Surrogate-model predictions

Within ML-estimated r2SCAN+rVV10, the As₂Te₃ (100) [C2/m]/SnSe₂ (0001) [P3̄m1] interface is found to have a work of separation of 0.22 J/m².

the PtCoO₂ (011̄2) [R3̄m]/TaRu (101) [P4/mmm] interface was studied in ML-estimated r2SCAN+rVV10, where its work of separation equals 3.74 J/m².

Pm-3m NbIr3(110) on I4/mmm Na3PaF8(110) was studied in ML-estimated r2SCAN+rVV10 (remark: this method failed a lab check: work of separation), where its work of separation equals 0.86 J/m².

Within ML-estimated r2SCAN+rVV10, Pmmn Ag3Sn(100) on Pmmn CuTe(001) is found to have a work of separation of 0.6 J/m².

Within ML-estimated r2SCAN+rVV10, I4/mmm In(001) on P63mc GaN(0001)A (remark: this method failed a lab check: work of separation) is found to have a work of separation of 2.15 J/m².

Within ML-estimated r2SCAN+rVV10, the LaRu₂ (110) [Fd3̄m]/PbSe (110) [Fm3̄m] interface (remark: this method failed a lab check: work of separation) is found to have a work of separation of 1.88 J/m².

Within ML-estimated r2SCAN+rVV10, Cmcm CaTi2O4(001) on P6/mmm ScB2(10-11) is found to have a work of separation of 1.92 J/m².

Within ML-estimated r2SCAN+rVV10, the Sc₄C₃ (100) [I4̄3d]/K₂PtS₂ (001) [Immm] interface is found to have a work of separation of 1.3 J/m².

Within ML-estimated r2SCAN+rVV10, P4/nmm SnO(001) on R-3m KLaO2(10-14) is found to have a work of separation of 0.41 J/m².

P63/mmc Sm(0001) on P-62m CaAgP(10-10) was studied in ML-estimated r2SCAN+rVV10 (remark: this method failed a lab check: work of separation), where its work of separation equals 2.25 J/m².

Within ML-estimated r2SCAN+rVV10, the Ni₃C (011̄2) [R3̄c]/C (0001) [P6₃/mmc] interface is found to have a work of separation of 1.08 J/m².

the ScGe (111) [Cmcm]/WB₂ (0001) [P6₃/mmc] interface was studied in ML-estimated r2SCAN+rVV10, where its work of separation equals 3.77 J/m².

P6/mmm VB2(10-12) on P63/mmc Hf(10-10) was studied in ML-estimated r2SCAN+rVV10, where its work of separation equals 5.23 J/m².

the Nd (0001) [P6₃/mmc]/MoP (101̄0) [P6̄m2] interface was studied in ML-estimated r2SCAN+rVV10, where its work of separation equals 3.35 J/m².

Within ML-estimated r2SCAN+rVV10, the TaRu (101) [P4/mmm]/Sr₂Nb₅O₉ (001) [P4/mmm] interface is found to have a work of separation of 2.13 J/m².

Within ML-estimated r2SCAN+rVV10, the YB₂ (101̄1) [P6/mmm]/Nd₂O₃ (0001) [P3̄m1] interface (remark: this method failed a lab check: work of separation) is found to have a work of separation of 1.53 J/m².

Within ML-estimated r2SCAN+rVV10, the LiTl (100) [Pm3̄m]/GaAs (110) [F4̄3m] interface (remark: this method failed a lab check: work of separation) is found to have a work of separation of 1.2 J/m².

the LaZn (110) [Pm3̄m]/La₂Zr₂O₇ (110) [Fd3̄m] interface was studied in ML-estimated r2SCAN+rVV10 (remark: this method failed a lab check: work of separation), where its work of separation equals 1.19 J/m².

Within ML-estimated r2SCAN+rVV10, the CoGa (110) [Pm3̄m]/Bi₂TeO₅ (100) [Aem2] interface (remark: this method failed a lab check: work of separation) is found to have a work of separation of 0.67 J/m².

Within ML-estimated r2SCAN+rVV10, ZnTiO₃ (0001) covered by Mo (110) (remark: this method failed a lab check: a work of adhesion's change between two substrates) is found to have a work of separation of 1.6 J/m².

Within ML-estimated r2SCAN+rVV10, Fm-3m Cu(111) on Fm-3m Ni(110) is found to have a work of separation of 3.57 J/m².

Within ML-estimated r2SCAN+rVV10, the Ta₃B₂ (111) [P4/mbm]/Sn₂S₃ (001) [Pnma] interface (remark: this method failed a lab check: work of separation) is found to have a work of separation of 2.68 J/m².

Within ML-estimated r2SCAN+rVV10, the PdTe (0001) [P6₃/mmc]/MnAl (201) [P4/mmm] interface is found to have a work of separation of 2.64 J/m².

P63/mmc Lu(10-11) on Pmn21 WTe2(001) was studied in ML-estimated r2SCAN+rVV10, where its work of separation equals 1.96 J/m².